Learned estimates of DFT results for real and hypothetical materials:

We ran ML-r²SCAN+rVV10 on C$_{16}$H$_{12}$N$_{2}$As$_{5}$Tb (space group C2/c, no. 15) (remark: 4f levels left out) and found that its predicted E$_{g}$ (direct) is 2.19 eV.
We ran ML-hybrid DFT (HSE06) on K2Ir2Ge2O7 (space group P-3m1) and found that its predicted E$_{g}$ (direct) is 3.39 eV.